# Properties predicted by machine learning (not first-principles results)

When monoclinic CrPtSe4 [C2/m, #12] is calculated with ML-r²SCAN+rVV10, the estimated band gap Eg is 0.00 eV.
When cubic ZnFe2O4 (100) on cubic InAs (100), lattice match 3 is calculated with ML-r²SCAN+rVV10 with HSE06 band edges, the VBO (film relative to the substrate) is -1.51 eV.
When CuZn(110) on LaScO3(010) (orthorhombic perovskite structure) is calculated with ML-r²SCAN+rVV10 with HSE06 band edges, the electron barrier height is 3.01 eV.
We ran ML-r²SCAN+rVV10 with HSE06 band edges on Cmc21 Si2N2O(100) on C2/m As2Te3(201) and found that its VBO (film relative to the substrate) is -2.79 eV.
We ran ML-r²SCAN+rVV10 on amorphous Ti0.55Zr0.25Ba0.2Ox (remark: a learned potential made the glass) and found that its E_form is -3.46 eV atom⁻¹.
When F on O's site in BaIn2O4 [P21/m] is calculated with ML-r²SCAN with HSE06 band edges (remark: further charges may be stable), the charge-state transition level (+/0) referenced to the VBM is 3.69 eV.
When La13Nd3O24 [C2] is calculated with ML-r²SCAN and HSE06, the static dielectric constant ε0 is 16.7.
When the interface of GaAs0.6875P0.3125 with Al0.8125Ga0.1875As0.8125P0.1875 grown on GaAs(001) is calculated with ML-HSE06 with spin–orbit coupling (remark: this method failed a lab check), the VBO (first layer relative to the second layer) is 0.45 eV.
We ran ML-r²SCAN+rVV10 with HSE06 band edges on Zn (0001)/single-layer PdS2 (remark: this method failed a lab check) and found that its electron barrier height is 0.49 eV.
When amorphous Ge–Sb–Se–S (4 at.% Ge, 40 at.% Sb, 15 at.% Se and 41 at.% S) is calculated with ML-r2SCAN (remark: a learned potential made the glass), the ε(0) is 21.4.
We ran ML-r²SCAN+rVV10 on hexagonal WN (0001) deposited on cubic NdCd (100) (remark: this method failed a lab check) and found that its interfacial work of separation is 4.59 J/m^2.
When triclinic ZrCu3O4 [P-1, #2] is calculated with ML-r²SCAN+U, the estimated band gap Eg is 0.90 eV.
We ran ML-HSE06 on orthorhombic Cu3KS3 [Cmcm, #63] and found that its estimated band gap Eg is 0.00 eV.
We ran ML-r2SCAN on Fe–Ta–Co glass (83 at.% Fe, 9 at.% Ta and 8 at.% Co) (remark: a learned potential made the glass; the modulus is about 15% above a fully relaxed glass's) and found that its elastic modulus (E) is 152 GPa.
When P4/nmm AgLaOS(001) on Fm-3m MgSe(100) is calculated with ML-r²SCAN+rVV10 (remark: this method failed a lab check), the interfacial work of separation is 0.89 J/m^2.
When the TaHfTe4 homobilayer is calculated with ML-r²SCAN+rVV10 (remark: this method failed a lab check), the work of adhesion is 0.355 J/m^2.